Machine-learning estimates, not calculations

compound; space group; case; method; remark; result
w-AlN; -; one Na atom in place of a host Al atom directly beside Li occupying one Al site; ML-HSE06; -; stabilization energy of the pair in Li_Al(-1) + Na_Al(-1) → Li_Al–Na_Al(-2) 0.22 eV
diamond (C); -; nearest-neighbour pair of Hf on the C sublattice and the Ni_i defect; ML-predicted HSE06; shallow levels aren't counted; thermodynamic charge transition level (+2/+1) from the valence band 0.46 eV
Ga2O3; -; Sn on interstitial sites, q = 0, β-phase; ML-estimated r2SCAN; -; diffusion barrier 0.53 eV
HfZrO4; Pc; Na on Zr's site next to S on O's site, an ordered alloy; ML-estimated HSE06; -; defect-pair binding energy for Na_Zr(-1) + S_O(+6) → Na_Zr–S_O(+5) 4.28 eV